# Estimates from a network trained on simulations for materials that may not exist

InAlAs (In fraction 0.8125)/CdMgSe (Cd fraction 0.125) interface on a (001) InP substrate
functional: ML-HSE06 + spin-orbit coupling
remark: this method failed a lab check
electron barrier from the first layer into the second: 0.75 eV

GaAsSb (Sb fraction 0.3125)/GaSb interface on a (110) InAs substrate
functional: ML-HSE06 + spin-orbit coupling
remark: this method failed a lab check
electron barrier from the first layer into the second: 0.82 eV

ZnCdSe (Zn fraction 0.3125)/AlAs interface on a (001) InP substrate
functional: ML-HSE06 + spin-orbit coupling
remark: this method failed a lab check
electron barrier from the first layer into the second: 0.65 eV

InGaAs (In fraction 0.4375)/In₀.₁₂₅Al₀.₅₆₂₅Ga₀.₃₁₂₅P interface on a (001) GaAs substrate
functional: ML-HSE06 + spin-orbit coupling
remark: this method failed a lab check
electron barrier from the first layer into the second: 0.30 eV

GaPSb (Sb fraction 0.5)/Al₀.₆₈₇₅Ga₀.₃₁₂₅As₀.₃₇₅P₀.₆₂₅ interface on a (110) Ge substrate
functional: ML-HSE06 + spin-orbit coupling
remark: this method failed a lab check
electron barrier from the first layer into the second: -0.05 eV

In₀.₆₈₇₅Ga₀.₃₁₂₅As₀.₈₇₅Sb₀.₁₂₅/InAlAs (In fraction 0.875) interface on a (001) InAs substrate
functional: ML-HSE06 + spin-orbit coupling
remark: this method failed a lab check
electron barrier from the first layer into the second: 0.13 eV

InAs0.25P0.75/GaP0.5Sb0.5 on In0.125Ga0.875P(001)
functional: ML-HSE06 + spin-orbit coupling
remark: this method failed a lab check
electron barrier from the first layer into the second: 0.38 eV

In0.1875Al0.75Ga0.0625As/In0.125Al0.6875Ga0.1875As0.875P0.125 on GaAs(001)
functional: ML-HSE06 + spin-orbit coupling
remark: this method failed a lab check
electron barrier from the first layer into the second: 0.02 eV

AlInN (Al fraction 0.125)/Mg₀.₂₅Cd₀.₀₆₂₅Zn₀.₆₈₇₅O interface on a (0001) GaN substrate
functional: ML-HSE06 + spin-orbit coupling
remark: this method failed a lab check
electron barrier from the first layer into the second: 1.01 eV

InGaAs (In fraction 0.4375)/In₀.₅₆₂₅Ga₀.₄₃₇₅As₀.₃₁₂₅P₀.₆₈₇₅ interface on a (001) GaAs substrate
functional: ML-HSE06 + spin-orbit coupling
remark: this method failed a lab check
electron barrier from the first layer into the second: 0.28 eV

InAlAs (In fraction 0.625)/ZnMgSe (Zn fraction 0.1875) interface on a (110) GaAs substrate
functional: ML-HSE06 + spin-orbit coupling
remark: this method failed a lab check
electron barrier from the first layer into the second: 0.36 eV

InGaAs (In fraction 0.4375)/In₀.₂₅Al₀.₇₅As₀.₁₈₇₅Sb₀.₈₁₂₅ interface on a (001) InP substrate
functional: ML-HSE06 + spin-orbit coupling
remark: this method failed a lab check
electron barrier from the first layer into the second: 0.87 eV